Estimated by a model fitted to DFT

According to ML-predicted r2SCAN+rVV10, a film of Pd7Se2 (100) on LaRu2 (111) has a work of separation of 3.47 J m-2. According to ML-predicted r2SCAN+rVV10, a film of Ti (0001) on Fe2O3 (0001) (remark: this method failed a lab check: work of separation) has a work of separation of 3.84 J m-2. According to ML-predicted r2SCAN+rVV10, a film of YB12 (100) on hexagonal GaN (11-20) (remark: this method failed a lab check: work of separation) has a work of separation of 3.34 J m-2. According to ML-predicted r2SCAN+rVV10, a film of CoGa (110) on NiGe (101) has a work of separation of 2.85 J m-2. At the ML-predicted r2SCAN+rVV10 level, a film of Sr4P2O (110) on K2PtCl4 (100) shows a work of separation of 0.65 J m-2. According to ML-predicted r2SCAN+rVV10, the Ir (111)–CdF2 (111) (fluorite type) interface (remark: this method failed a lab check: a work of adhesion's change between two substrates) has a work of separation of 0.8 J m-2. According to ML-predicted r2SCAN+rVV10, a film of PdGe (011) on Pd2Si (11-21) has a work of separation of 2.26 J m-2. According to ML-predicted r2SCAN+rVV10, a film of NbB2 (10-11) on Mg2Si (111) (remark: this method failed a lab check: work of separation) has a work of separation of 1.31 J m-2. At the ML-predicted r2SCAN+rVV10 level, a film of Na (111) on Hf (10-11) shows a work of separation of 1.22 J m-2. At the ML-predicted r2SCAN+rVV10 level, Fm-3m La(100) on I4/mcm Ta2B(001) shows a work of separation of 2.96 J m-2. According to ML-predicted r2SCAN+rVV10, a film of CaB2O4 (001) on tetragonal PbTiO3 (100) has a work of separation of 1.15 J m-2. According to ML-predicted r2SCAN+rVV10, Fd-3m ZnCr2O4(110) on I23 Bi12GeO20(110) has a work of separation of 1.14 J m-2. According to ML-predicted r2SCAN+rVV10, a film of SrHg (111) on GaP (110) (remark: this method failed a lab check: work of separation) has a work of separation of 1.16 J m-2. According to ML-predicted r2SCAN+rVV10, the CuPd (110)–Al2O3 (11−20) (corundum structure) interface (remark: this method failed a lab check: a work of adhesion's change between two substrates) has a work of separation of 1.35 J m-2. According to ML-predicted r2SCAN+rVV10, a film of ZnSnP2 (101) on BaZnO2 (01-12) has a work of separation of 1.36 J m-2. At the ML-predicted r2SCAN+rVV10 level, a film of ThRh3 (110) on TaNi3 (010) shows a work of separation of 4.95 J m-2. According to ML-predicted r2SCAN+rVV10, a film of MoC (10-10) on ZnSnAs2 (100) (remark: this method failed a lab check: work of separation) has a work of separation of 1.71 J m-2. At the ML-predicted r2SCAN+rVV10 level, a film of ScGe (001) on CuInO2 (01-12) (remark: this method failed a lab check: work of separation) shows a work of separation of 1.46 J m-2. At the ML-predicted r2SCAN+rVV10 level, P4/mmm TiAl(110) on Ibam V6Si5(010) shows a work of separation of 3.62 J m-2. At the ML-predicted r2SCAN+rVV10 level, a film of Bi (0001) on CoPt (001) shows a work of separation of 2.26 J m-2. According to ML-predicted r2SCAN+rVV10, the Ag (111)–SnO (001) (litharge type) interface (remark: this method failed a lab check: a work of adhesion's change between two substrates) has a work of separation of 0.89 J m-2. According to ML-predicted r2SCAN+rVV10, Fd-3m HfMo2(111) on P63/mmc NiSb(0001) has a work of separation of 4.26 J m-2. At the ML-predicted r2SCAN+rVV10 level, a film of TiB (001) on TiAl3 (001) shows a work of separation of 3.88 J m-2. At the ML-predicted r2SCAN+rVV10 level, a film of Mo3Ga (110) on SiC (110) [F-43m] (remark: this method failed a lab check: work of separation) shows a work of separation of 4.02 J m-2.